Formula  Space group  Case  Method  Remark  Result
CoAs2 (2L)  -  -  ML-r²SCAN+rVV10  this method failed a lab check  work of separation 0.514 J/m²
trigonal aluminum phosphate (0001) grown on hexagonal InGaO3(0001)  -  -  ML-r²SCAN+rVV10 with HSE06 band edges  -  valence offset (film less substrate) -0.25 eV
CaFe2O4-type SrY2O4  -  Cl(O), in the growth that favours it most  ML-r²SCAN with HSE06 band edges  further charges may be stable  formation energy with Fermi level in mid gap 0.60 eV
KSiH5  Pmn2_1  -  ML-DFT (r2SCAN)  -  mean electron effective mass 0.59 electron masses
interface of GaAs0.75P0.25 with Al0.3125Ga0.6875P, coherently strained to (110)-oriented Al0.125Ga0.875P  -  -  ML-HSE06 + SOC  this method failed a lab check  hole barrier from the first layer into the second 0.81 eV
1L phosphorene/molybdenum(110) interface  -  -  ML-r²SCAN+rVV10 with HSE06 band edges  this method failed a lab check  electron barrier 0.61 eV
Li2ScAlO4 (lithium scandium aluminum oxide)  P-3m1  -  ML-DFT (r2SCAN)  -  shear modulus 85 GPa
Ca5GeS6(131)  C2/m  from the bulk band edges  ML-hybrid DFT (HSE06)  -  ionization potential 5.08 eV
Ba16CoAs10At4  R3  -  ML-r²SCAN and r²SCAN+rVV10  -  electronic permittivity 7.03
intermetallic Sc6RhZn3(11-20)  P-3m1  -  ML-DFT (r2SCAN)  -  surface energy 1.38 J/m²
non-crystalline Co29Fe29Nb14B28 (at.%)  -  -  ML-DFT (r2SCAN)  a learned potential made the glass  density 7.77 g/cm³
intermetallic Zr13In3  Amm2  -  ML-DFT (r2SCAN)  -  estimated band gap 0.00 eV